ML-DFT-r2SCAN gives Mg3TaRh4 (space group Pmmm) a free-carrier plasma frequency of 3.8 eV.
ML-r²SCAN+U predicts that orthorhombic Si₂VF₄ (space group Fdd2, No. 43) (at 300 K) has a kL (no isotope scattering) of 2.8 W/m-K.
ML-r²SCAN+rVV10 gives glassy Al₀.₅₆In₀.₄₄O₀.₈₇₉N₀.₄₁₄ (remark: a learned potential made the glass) a gravimetric density of 5.0 g cm⁻³.
ML-r²SCAN+rVV10 gives glassy Ta₁₀P₆₈Te₂₂ (remark: a learned potential made the glass) a Young's modulus of 35 GPa.
ML-r²SCAN0 predicts that K8Rb7Ce8AgF48 (space group P-31c) has an electronic part of the relative permittivity (εel) of 2.1.
ML-HSE06 with spin-orbit coupling where it matters, averaged at 300 K, over all directions predicts that orthorhombic K₂Hg₃Ge₂Se₈ (space group Aea2, No. 41) has an average hole effective mass (HSE06) of 0.9 mₑ.
ML-DFT-r2SCAN gives tetragonal Ca₅In₂Sn (space group I4/mcm, No. 140) a rigidity modulus of 19 GPa.
ML-DFT-r2SCAN predicts that the (103) surface of KCoP (space group P4/nmm) has an E_surf of 0.4 J m-2.
ML-DFT-r2SCAN gives the (112) facet of orthorhombic V₂Fe₃Ga₃ (space group Pmmm, No. 47) an E_ads(N) from r2SCAN of -1.5 eV.
ML-r²SCAN with hybrid band edges gives the a-Ho₀.₇Si₀.₃O₁.₄₁N₀.₁₆–4H-SiC interface (remark: a learned potential made the glass; this method failed a lab check; 4f levels left out) an electron barrier height of 0.9 eV.
ML-DFT-r2SCAN predicts that a-Al₂O₃ covered by largely disordered RuMo (remark: a learned potential made the glass; this method failed a lab check) has an effective gate work function φm,eff of 4.4 eV.
ML-r²SCAN+rVV10 with HSE06 band edges gives 1L lead iodide in contact with indium(101) (remark: this method failed a lab check) an Ec − EF at the interface of -0.3 eV.
ML-DFT-r2SCAN predicts that melt-quenched amorphous Ni₇₁Nb₂₄Mo₅ (remark: a learned potential made the glass) has a formation energy E_f of -0.1 eV/atom.
ML-DFT-HSE06 gives triclinic LaIn₁₇Al₆O₃₆ (space group P1, No. 1) an estimated electronic band gap of 3.4 eV.
ML-r²SCAN+rVV10 predicts that Cs3Gd2Br9 (space group R-3c) has a rigidity modulus of 8 GPa.
ML-r²SCAN+rVV10 with HSE06 band edges predicts that Pb substituting for Y in monoclinic Cs₃La₂YSe₆ (space group C2/m, No. 12) (in the growth that favours it most) (remark: further charges may be stable) has a defect formation energy with EF halfway between the VBM and CBM of 0.2 eV.
ML-DFT-r2SCAN gives melilite-type Ca₂MgGe₂O₇ (remark: without LO-TO splitting) a highest optical phonon frequency at Γ of 867 cm⁻¹.
ML-r²SCAN+rVV10 gives monoclinic Rb₃PtP₂ (space group C2/m, No. 12) a bulk elastic modulus of 23 GPa.
ML-r²SCAN+rVV10, quasi-harmonic to first order gives tetragonal Sr₂CdVTe₄ (space group I4̄2m, No. 121) a r2SCAN-calculated average linear thermal expansivity at T = 300 K of 15 ppm/°C.
an ML model of the study of adsorption in HSE06 (starting from r²SCAN's structures) gives the (101) surface of Nb3Se2 (space group I4/mmm) an adsorption energy E_ads of NH₃ calculated with the HSE06 hybrid functional of -1.1 eV.
ML-DFT-r2SCAN predicts that Ca2BiSbO6 (space group R-3) (remark: without LO-TO splitting) has a highest optical phonon frequency at Γ of 671 cm⁻¹.
an ML model of the study of adsorption in HSE06 (starting from r²SCAN's structures) predicts that the (001) facet of orthorhombic KLiTa₄Te₃ (space group Cmcm, No. 63) has an O adsorption energy (HSE06) of 0.9 eV.
ML-DFT-r2SCAN predicts that monoclinic Ac₁₃N₂ (space group C2/m, No. 12) (remark: without LO-TO splitting) has a highest optical phonon frequency at Γ of 275 cm⁻¹.
ML-DFT-r2SCAN predicts that the (201) facet of orthorhombic Sc₄Ni₂In₅ (space group Pbam, No. 55) has an E_surf of 1.2 J m-2.
ML-r²SCAN+rVV10 gives a rhodium(001)/Hf-terminated strontium hafnate (101) stack (remark: this method failed a lab check) a W_sep of 1.9 J m-2.
ML-r²SCAN with HSE06 band edges predicts that Mg substituting for Cu in hexagonal Rb₈AlCuSb₂Se₃ (space group P6̄2m, No. 189) (remark: further charges may be stable) has a (+/0) defect level above the top of the valence band of 1.3 eV.
ML-DFT-r2SCAN gives glassy 27.7Al₂O₃–26.2Y₂O₃–46.2SiO₂ (mol%) (remark: a learned potential made the glass) an estimated E_gap (incl. tail states) of 4.5 eV.
ML-r²SCAN+rVV10 with HSE06 band edges gives R-3 ZnSnF6(01-12) on C2/c GdNbO4(010) (remark: 4f levels left out) a valence band discontinuity ΔEv (positive if higher in ZnSnF₆) of -2.1 eV.
ML-DFT-r2SCAN predicts that a MoPt₂Si₃/aluminum nitride (0001) Schottky junction has an interfacial energy γ of 1.7 J m-2.
ML-DFT-r2SCAN gives amorphous Mg47Si20Ti17Ta16 oxide (remark: a learned potential made the glass) an energy of formation of -3.0 eV/atom.
ML-r²SCAN, from the Fermi surface gives tetragonal ordered TaAl₀.₇₅In₂.₂₅Ni (space group P4/mmm, No. 123) an average plasma frequency ωp of 3.0 eV.
ML-HSE06 + SOC predicts that In0.5Al0.375Ga0.125As/In0.6875Ga0.3125As0.4375Sb0.5625 on InP(001) (remark: this method failed a lab check) has a conduction band discontinuity ΔEc (positive if higher in In₀.₆₈₇₅Ga₀.₃₁₂₅As₀.₄₃₇₅Sb₀.₅₆₂₅) of -0.1 eV.